Machine-learning estimates for real and hypothetical materials (not simulated directly)

Compound & Theory & Ideal work of separation (unrelaxed) [J/m²] \\
\hline
monolayer PtTe2 on Pt3Sn(111) & ML-r²SCAN+rVV10 & 1.41 \\
monolayer MoSe2 on TiN(110) & ML-r²SCAN+rVV10 & 1.19 \\
WSi₂(110) contact to monolayer WSi₂N₄ & ML-r²SCAN+rVV10 & 0.38 \\
Cd(0001) contact to monolayer h-BN & ML-r²SCAN+rVV10 & 0.32 \\
Os(0001) contact to monolayer α-In₂Se₃ (octahedral In down) & ML-r²SCAN+rVV10 & 2.54 \\
monolayer α-In2Se3 (octahedral In down) on TiN(100) & ML-r²SCAN+rVV10 & 1.04 \\
Mo(110) contact to monolayer HfS₂ & ML-r²SCAN+rVV10 & 2.07 \\
PdTe₂ contact to monolayer α-In₂Se₃ (octahedral In down) & ML-r²SCAN+rVV10 & 0.33 \\
monolayer MoSe2 on In(001) & ML-r²SCAN+rVV10 & 0.41 \\
ZrSiTe contact to monolayer SnSe & ML-r²SCAN+rVV10 & 0.36 \\
Ti₃C₂Cl₂ contact to monolayer WS₂ & ML-r²SCAN+rVV10 & 0.29 \\
ZrSiS contact to monolayer phosphorene & ML-r²SCAN+rVV10 & 0.31 \\